ML-r²SCAN+rVV10 predicts that non-crystalline silicon strontium aluminum oxynitride (Si₀.₄₉Sr₀.₄₃Al₀.₀₈O₀.₄₈₄N₀.₆₉₇) (remark: a learned potential made the glass) has a dens. of 3.74 g/cm^3.

ML-PBEsol+U gives Ti₄Sn₄Ir₃RuO₂₄ [#102] an ε_s of 29.0.

ML-r2SCAN predicts that CdAu2O4 [C2/c] has a formation energy per atom of -0.53 eV/atom.

ML-r2SCAN gives amorphous Zr71Mg29 (remark: a learned potential made the glass; the modulus is about 15% above a fully relaxed glass's) a Young's modulus of 62 GPa.

ML-r2SCAN predicts that Sc₅Ge₄S [#71] has a plasma energy ħω_p of 3.09 eV.

ML-r2SCAN gives TaRu₃O₆ [#189] a shear modulus of elasticity of 100 GPa.

ML-r²SCAN+rVV10 gives a neutral vacant Lu site (Va_Lu) in LuYMgS₄ [#74] (Lu-rich limit) a formation energy E_f of 10.11 eV.

ML-r2SCAN predicts that the (011) surface of RhPS₄ [#63] has a surface formation energy of 0.21 J/m².

ML-r²SCAN+rVV10 with HSE06 band edges predicts that monolayer PbI₂ on a Zn(10-10) electrode (remark: this method failed a lab check) has an electron barrier height of 0.01 eV.

ML-r²SCAN+rVV10 gives CaAl₂Se₄ [#82] a bulk elastic modulus of 32.4 GPa.

ML-r2SCAN predicts that crystalline IrMo/a-Al₂O₃, with 4.5 O/nm² at the interface (remark: a learned potential made the glass; this method failed a lab check) has an effective work function (EWF) of 5.21 eV.

ML-DD-RSH-CAM gives a W substitutional on Ta (W_Ta) in lutetium orthotantalate [#88] (remark: further charges may be stable) a (0/1-) charge transition level above the VBM of 5.24 eV.